Output of a DFT surrogate for real and hypothetical materials.

[ML-r2SCAN meta-GGA] aluminum zinc nitride Al5ZnN4 (C2/m): bulk modulus = 154 GPa
[ML-r2SCAN meta-GGA] TaMoN/InAlP2 (110): interface energy = 0.5 J/m²
[ML-r2SCAN+rVV10] Nb (110)/Li2SiO3 (100) interface (remark: this method failed a lab check): work of separation = 0.7 J/m²
[ML-r2SCAN meta-GGA] PbP (I4mm): estimated band gap = 0.0 eV
[an ML model of a dielectric-dependent hybrid + SOC] KSb0.5Nb0.5O3–YLuO3 heterointerface, coherently strained to (001)-oriented SrTiO3 (remark: this method failed a lab check): electron barrier from the first layer into the second = 2.4 eV
[ML-r2SCAN+rVV10] SrMgSc3In3S11 (C2/c): formation energy = -1.6 eV per atom
[ML-r2SCAN+rVV10] NaCrY3S2Se3 (R3m): shear modulus = 33 GPa
[ML-r2SCAN meta-GGA] Ni20Zn2CuB6 (Fm-3m): formation energy = -0.2 eV per atom
[ML-r2SCAN+rVV10 with HSE06 band edges] Pb (111)/LaScO3 (001) interface: electron barrier = 2.5 eV
[ML-HSE06 hybrid DFT] silver beryllium palladium sulfide Ag2Be2PdS4 (Fmmm): estimated band gap = 1.3 eV
[ML-r2SCAN+D3] non-crystalline Si0.04As0.37Te0.54S0.05 (remark: a learned potential made the glass): estimated gap without tail states = 1.1 eV
[ML-RPBE] intermetallic La3Ga5(221) slab (Cmmm): adsorption energy of H by RPBE = -0.5 eV
[ML-r2SCAN with HSE06 band edges] TiNi/InP (110) (remark: this method failed a lab check): electron barrier = 0.2 eV
[ML-r2SCAN meta-GGA] Pt/CdTe (001): interface energy = 0.4 J/m²
[ML-r2SCAN meta-GGA] cadmium manganese selenide CdMn4Se5 (I-4m2): electronic permittivity = 5.9
[ML-r2SCAN meta-GGA] intermetallic Zr5Co4Ru(001) slab (P4/mmm): surface energy = 2.2 J/m²